crystal, method, remark, result
rhombohedral RbDyO2(10-11)/hexagonal InGaO3(10-12) interface, ML-r2SCAN+rVV10 with HSE06 band edges, 4f levels left out, band offset VBM(RbDyO2) − VBM(InGaO3) 1.11 eV
zinc-blende ZnTe(100)/tetragonal AlGaAs2(112) [zincblende (110)] interface, ML-r2SCAN+rVV10 with HSE06 band edges, -, band offset VBM(ZnTe) − VBM(AlGaAs2) 0.19 eV
cubic HfPdSn(110)/orthorhombic BaPdS2(110) interface, ML-r2SCAN+rVV10 with HSE06 band edges, -, band offset VBM(HfPdSn) − VBM(BaPdS2) 0.88 eV
rhombohedral Sr2NI(10-14)/orthorhombic ZrGeTe4(010) interface, ML-r2SCAN+rVV10 with HSE06 band edges, -, band offset VBM(Sr2NI) − VBM(ZrGeTe4) -0.37 eV